Machine-learning estimates, not calculations

Within ML-r²SCAN+rVV10, a P6/mmm MgB2 (10-11)/C2/m Ga2O3 (100) stack (remark: this method failed a lab check: work of separation) is found to have a W_sep of 1.1 J/m^2.
a Pmmn Cu3Al (001)/P6_3/mmc BN (0001) stack was studied in ML-r²SCAN+rVV10 (remark: this method failed a lab check: work of separation), where its W_sep equals 0.5 J/m^2.
a P6_3/mcm Zr5Si3 (0001)/I222 Ag2BaSnS4 (100) stack was studied in ML-r²SCAN+rVV10 (remark: this method failed a lab check: work of separation), where its W_sep equals 2.5 J/m^2.
a Pb (111) coating on wurtzite-type GaN (11−20) was studied in ML-r²SCAN+rVV10 (remark: this method failed its lab check), where its W_sep equals 0.8 J/m^2.
a P2_1/m Ir4Si5 (001)/Pm-3m LaPd3 (110) stack was studied in ML-r²SCAN+rVV10, where its W_sep equals 3.7 J/m^2.
CuZn(110) on Sb2O3(100) (valentinite structure) was studied in ML-r²SCAN+rVV10 (remark: this method failed a lab check: a work of adhesion's change between two substrates), where its W_sep equals 0.3 J/m^2.
an I4/mcm Zr2Ni (211)/Pm-3m Po (100) stack was studied in ML-r²SCAN+rVV10, where its W_sep equals 2.7 J/m^2.
Within ML-r²SCAN+rVV10, C2/m Nb6C5(11-1) on Fm-3m TaN(100) is found to have a W_sep of 3.4 J/m^2.